Estimates for ideal, clean interfaces

YbIn(111) [Pm-3m] on a TaSi2(0001) [P6422] substrate by estimated r2SCAN+rVV10 -> interfacial work of separation 2.4 J m-2